Neural-network predictions for possibly hypothetical materials

Calculations on crystalline Hf3Nb deposited on a-Al2O3 with ML-r²SCAN (remark: a learned potential made the glass) yield a unrelaxed work of separation of 4.08 J/m².

Calculations on F15Mo3Ra2 in Pca2_1 with ML-r2SCAN+U and HSE06 yield a static permittivity of 8.0.

Calculations on Ag3In3La6S17Si in I-42d with ML-r²SCAN yield a hole mass of 2.30 m_e.

Calculations on P41212 SiO2(100) on I4/mcm TlInSe2(110) with ML-r2SCAN+rVV10 (remark: this method failed a lab check) yield a work of separation of 1.15 J/m².

With ML-r2SCAN+rVV10, we obtain for GeIrSr2 in P4/mbm an energy of formation of -0.50 eV/atom.

Calculations on the TiRu(111)/CuInSe2(103) interface with ML-r2SCAN+rVV10 (remark: this method failed a lab check) yield a work of separation of 2.97 J/m².

Calculations on a-(Y2O3)0.6(Ta2O5)0.4 with ML-r2SCAN+rVV10 (remark: a learned potential made the glass) yield a density of 6.65 g/cm³.

With ML-HSE06 + SOC, we obtain for an AlAsP (P content 81.25%)/In0.25Ga0.75As0.75P0.25 heterostructure on a (001) GaAs substrate (remark: this method failed a lab check) a hole barrier from the first layer into the second of -0.79 eV.